Machine-learning estimates, not calculations

Within ML-HSE06, the Ni interstitial neighboring B replacing C in 3C-SiC in F-43m is found to have a binding energy ((B_C–Ni_i)^0 from B_C^1- + Ni_i^1+, positive means attraction) of 1.26 eV. A vacancy on the Si sublattice neighboring B replacing Si in alpha-quartz SiO2 was studied in ML-HSE06, where its binding energy ((B_Si–V_Si)^0 from B_Si^0 + V_Si^0, positive means attraction) equals 1.58 eV. Within surrogate HSE06, a vacancy on the Ga sublattice neighboring K replacing Ga in hexagonal GaN is found to have a binding energy (neutral defects, positive means attraction) of 3.15 eV. Ta replacing Hf neighboring Re replacing Hf in m-HfO2 was studied in ML-estimated HSE06, where its binding energy ((Re_Hf–Ta_Hf)^2+ from Re_Hf^1+ + Ta_Hf^1+, positive means attraction) equals -0.14 eV.